Surrogate-model predictions

ZrAl3(101) [I4/mmm] on BaTiO3(110) [P4mm] by estimated r²SCAN+rVV10 (remark: this method failed a lab check: work of separation) -> ideal work of separation (W_sep) 1.8 J/m²
Immm Nb3B4(001) on Fd-3m PrMg2(111) by estimated r²SCAN+rVV10 -> ideal work of separation (W_sep) 2.9 J/m²
Ir4Si5(001) [P21/m] on CrB(010) [Cmcm] by estimated r²SCAN+rVV10 -> ideal work of separation (W_sep) 4.6 J/m²
NbSe2(0001) [P63/mmc] on YPt3(100) [Pm-3m] by estimated r²SCAN+rVV10 -> ideal work of separation (W_sep) 1.9 J/m²
HfIr3(100) [Pm-3m] on NbB(111) [Cmcm] by estimated r²SCAN+rVV10 -> ideal work of separation (W_sep) 6.2 J/m²
P3112 V6C5(0001) on R-3m Ca2AsI(0001) by estimated r²SCAN+rVV10 (remark: this method failed a lab check: work of separation) -> ideal work of separation (W_sep) 0.7 J/m²
BP(110) [F-43m] on SiC2N4(100) [Pn-3m] by estimated r²SCAN+rVV10 -> ideal work of separation (W_sep) 1 J/m²
Sc2C(0001) [P-3m1] on MgH2(110) [P42/mnm] by estimated r²SCAN+rVV10 (remark: this method failed a lab check: work of separation) -> ideal work of separation (W_sep) 1.7 J/m²